Surrogate-model predictions

With ML-HSE06, we obtain for Lu on the Hf site next to Nb at a Hf site in o-HfO2 (space group Pca21) (remark: shallow levels aren't counted) a position of the 0/-1 level above the VBM of 4 eV. Calculations on Ga on the O sublattice as a nearest neighbour of one Cu atom in an interstitial position in α-quartz SiO2 (space group P3221) with surrogate HSE06 (remark: shallow levels aren't counted) yield a +4/+3 charge-state transition energy above the VBM of 0.86 eV. Calculations on a nearest-neighbor pair of a V_C vacancy and Ag at a Si site in 4H-SiC (space group P63mc) with ML-estimated HSE06 (remark: shallow levels aren't counted) yield a ε(0/-1) referenced to the valence band edge of 1.57 eV. Calculations on the first-neighbour pair formed by one Hf atom in place of a host Al atom and the K interstitial in wurtzite AlN (space group P63mc) with ML-estimated HSE06 (remark: shallow levels aren't counted) yield a ε(0/-1) referenced to the valence band edge of 5.33 eV. With ML-predicted HSE06, we obtain for substitutional As on the O site and a single In atom replacing Al on neighbouring sites in theta-Al2O3 (space group C2/m) (remark: shallow levels aren't counted) a 0/-1 thermodynamic level (from VBM) of 3.19 eV. Calculations on Zn at a site normally held by Si next to interstitial N in Si-I with ML-HSE06 (remark: shallow levels aren't counted) yield a transition level above valence band (+1/0) of 0.28 eV. With ML-predicted HSE06, we obtain for a nearest-neighbor pair of an extra, interstitial Be atom and a Na_Ca substitution in fluorite CaF2 (remark: shallow levels aren't counted) a thermodynamic charge transition level (+1/-1) from the valence band of 7.26 eV. Calculations on P occupying one Hf site and substitutional Sc on the Hf site on neighbouring sites in HfZrO4 (space group Pc) (an ordered alloy) with ML-predicted HSE06 (remark: shallow levels aren't counted) yield a (0/-2) level measured from the valence band maximum of 4.39 eV.